Surrogate-model predictions

ML-r2SCAN+rVV10 run on Tm (10-10)/SrMoO4 (001) interface (remark: this method failed a lab check: work of separation) finished: separation work = 2.16 J/m²
ML-r2SCAN+rVV10 run on Cmc21 Y3GaO6(110) on Fdd2 Au2O3(010) finished: separation work = 1.96 J/m²
ML-r2SCAN+rVV10 run on Al (110)/Ca3AsN (100) interface (remark: this method failed a lab check: work of separation) finished: separation work = 1.66 J/m²
ML-r2SCAN+rVV10 run on P63/mmc Zn(0001) on P4mm BaTiO3(210) (remark: this method failed a lab check: work of separation) finished: separation work = 0.96 J/m²
ML-r2SCAN+rVV10 run on IrGe4 (0001)/TiW (100) [bcc (100)] interface finished: separation work = 4.27 J/m²
ML-r2SCAN+rVV10 run on P4/mmm FePt(100) on Ia-3 Dy2O3(110) (remark: this method failed a lab check: work of separation) finished: separation work = 2.13 J/m²
ML-r2SCAN+rVV10 run on Rh (001) bonded to YAlO3 (001) (remark: this method failed a lab check: a work of adhesion's change between two substrates) finished: ideal work of separation (W_sep) = 1.81 J/m²
ML-r2SCAN+rVV10 run on Ag (001) bonded to Nb2O5 (100) (remark: this method failed a lab check: a work of adhesion's change between two substrates) finished: ideal work of separation (W_sep) = 0.87 J/m²